Compound  Method  Remark  Index of refraction at 633 nm
non-crystalline 29Ta₂O₅·58.1TeO₂·12.9SiO₂  ML-r²SCAN with HSE06's shift  a learned potential made the glass; this method failed a lab check  2.07
amorphous In40W21Te21Zn18 oxide  ML-r²SCAN with HSE06's shift  a learned potential made the glass; this method failed a lab check  2.06